{"formula": "Sc2AlZn2Cu", "sg": "Amm2", "xc": "ML-r2SCAN", "net magnetic moment μ [μB per atom]": 0.08}
{"formula": "Cs2Sn2Bi3Te5", "sg": "R-3m", "xc": "ML-r2SCAN+rVV10", "net magnetic moment μ [μB per atom]": 0.00}
{"formula": "Mg3O", "sg": "P-3m1", "xc": "ML-r2SCAN", "net magnetic moment μ [μB per atom]": 0.00}
{"formula": "MnSb2Pb4BrF15", "sg": "P-1", "xc": "ML-B3LYP", "net magnetic moment μ [μB per atom]": 0.06}
{"formula": "Si12Ir5Pt2Rh11W2", "sg": "P4mm", "xc": "ML-r2SCAN", "net magnetic moment μ [μB per atom]": 0.00}
{"formula": "Ni2BiP", "sg": "Pbcm", "xc": "ML-r2SCAN", "net magnetic moment μ [μB per atom]": 0.00}
{"formula": "Ni2CuIrO8", "sg": "Cmmm", "xc": "ML-r2SCAN", "net magnetic moment μ [μB per atom]": 0.04}
{"formula": "ZnSnPdRu", "sg": "P2", "xc": "ML-PBEsol", "net magnetic moment μ [μB per atom]": 0.00}